Properties predicted by machine learning (not first-principles results):

formula; functional; remark; static relative permittivity
amorphous Hf53Si21Zr20Al6 oxide; ML-r2SCAN; a learned potential made the glass; 15.1
a-Ti0.52Sr0.48O1.52; ML-r2SCAN; a learned potential made the glass; 16.5
a-Bi0.77Pb0.23O1.38; ML-r2SCAN; a learned potential made the glass; 23.0
a-Se0.66Ge0.17In0.17; ML-r2SCAN; a learned potential made the glass; 12.6
a-Se0.35Ge0.27Te0.27Sb0.11; ML-r2SCAN; a learned potential made the glass; 19.7
amorphous Co45Hf27Si20Ti8 oxide; ML-r2SCAN; a learned potential made the glass; 13.0
amorphous silicon zirconium oxynitride (Si0.9Zr0.1O0.461N1.026); ML-r2SCAN; a learned potential made the glass; 8.7
a-B0.71La0.15Zr0.14O1.57; ML-r2SCAN; a learned potential made the glass; 9.3
a-In0.64Si0.29Mg0.07O1.61; ML-r2SCAN; a learned potential made the glass; 11.9
amorphous hafnium silicon oxynitride (Hf0.97Si0.03O0.8N0.8); ML-r2SCAN; a learned potential made the glass; 24.6
a-Si0.62Y0.19Sr0.19O1.72; ML-r2SCAN; a learned potential made the glass; 8.2
amorphous Zr89Al7La4 oxide; ML-r2SCAN; a learned potential made the glass; 23.2